Values estimated by a neural network.

Within ML-r²SCAN, C14H14N4O6 [P-1, #2] is found to have an ε_∞ of 3.0. Within ML-r²SCAN, ZnCd3Rh8S16 [P-1, #2] is found to have a CBM effective mass of 0.7 m_e. an In0.3125Al0.125Ga0.5625As0.25P0.75/GaSb heterostructure (substrate: InP(001)) was studied in ML-HSE06 with spin–orbit coupling (remark: this method failed a lab check), where its ΔE_c (GaSb relative to In0.3125Al0.125Ga0.5625As0.25P0.75) equals 0.3 eV. BiHfS3Cl [Pnma, #62] was studied in ML-r2SCAN+rVV10, where its m_h equals 1.2 m_e. crystalline Ca on Al2O3 was studied in ML-r²SCAN (remark: a learned potential made the glass), where its ideal work of separation with unrelaxed surfaces equals 3.0 J/m2. Within ML-r2SCAN+rVV10, a ScGe (010)/Cu (100) junction, coincidence cell 3 (remark: this method failed a lab check) is found to have an interface separation energy of 2.4 J/m2. Sn2B2O7 [P21/m, #11] was studied in ML-HSE, where its ε_∞ equals 3.4. Within ML-r2SCAN+rVV10 with HSE06 band edges, a film of Fe (110) on YTaO4 (−111) (M′-fergusonite type) is found to have an n-type barrier height of 1.7 eV. Ti6ReSe5 [Cmmm, #65] was studied in ML-r²SCAN, where its intraband plasma frequency equals 2.3 eV. Within ML-r2SCAN+rVV10 with HSE06 band edges, Cmcm SnSe(111) on F-43m InSb(110) is found to have a ΔE_v (SnSe relative to InSb) of 0.0 eV. BaRh2 [P6/mmm, #191] was studied in ML-HSE, where its estimated electronic band gap equals 0.0 eV. glassy hafnium barium germanium oxide (Ba/(Hf+Ba+Ge) = 0.22, Ge/(Hf+Ba+Ge) = 0.18) was studied in ML-r2SCAN+rVV10 (remark: a learned potential made the glass), where its ΔE_f equals -3.3 eV/atom. Within ML-r2SCAN+rVV10, P3221 SiO2(10-10) on Pbcm PbO(100) (remark: this method failed a lab check) is found to have an interface separation energy of 0.9 J/m2. Within ML-HSE06 with spin-orbit coupling where it matters, over all directions, ZnIn2Se2S2 [Cm, #8] is found to have a CBM effective mass of 0.19 m_e. the CaGeN2 (001)/CsF (100) interface was studied in ML-r2SCAN+rVV10 with HSE06 band edges, where its ΔE_v (CaGeN2 relative to CsF) equals 3.5 eV. Within ML-r2SCAN+rVV10, glassy La-Al-O (cation ratio La:Al = 66:34) (remark: a learned potential made the glass) is found to have a dens. of 5.4 g cm⁻³.